These calculated values have been blurred a little, so none is exact.

The approximate r²SCAN with HSE06 band edges number for the electron barrier height of TaSi2 on N-terminated diamond(001) (remark: this method failed its lab check) is 3.04 eV.
The approximate HSE06 metastable charge-state transition level (1+/0) referenced to the VBM for Mg on Hf's site next to Ta on Hf's site in monoclinic HfO2 (P21/c) (remark: the host may rearrange around Mg_Hf–Ta_Hf(+1)) is 1.38 eV.
At the approximate HSE06 level, the E_bind for neutral defects (> 0 is attractive) for As at the Ge position paired with Si at the Ge position in rutile GeO₂ (#136) is about -0.17 eV.
What does approximate r²SCAN+rVV10 with HSE06 band edges give for the valence-band offset (bottom layer minus the top layer) of Mo0.75W0.25Te2 on MgAl2Se4 (remark: this method failed a lab check: barrier for holes)? about -0.2 eV.
Applied to Fe replacing Ga or In at the interface of In₀.₂₅Ga₀.₇₅N grown on GaN(0001) (2.85×10¹⁴ atoms/cm²) (remark: a nearly equal site gives another shift), approximate HSE06 gives the solute energy within In₀.₂₅Ga₀.₇₅N referenced to that within GaN as 0.0 eV.
For interstitial chlorine at the interface of Si₀.₅Ge₀.₅ grown on (111)-oriented silicon (1.95×10¹⁴ atoms/cm²) (remark: the alloy is an ordered stand-in), approximate r²SCAN gives the ΔE_seg (bulk Si → interface) as -0.15 eV.
As for Al0.75Ga0.25As0.25Sb0.75/InAs on InAs(001), the conduction-band offset (second layer minus the first layer) with approximate HSE06 + SOC comes out at -1.26 eV.
Turning to Mg at the Al position paired with Mg at the Al position in rhombohedral LaAlO₃ (remark: the host may rearrange around Mg_Al–Mg_Al(+2)), the approximate HSE06 E_bind for Fermi energy at the valence band edge (> 0 is attractive) amounts to 0.47 eV.
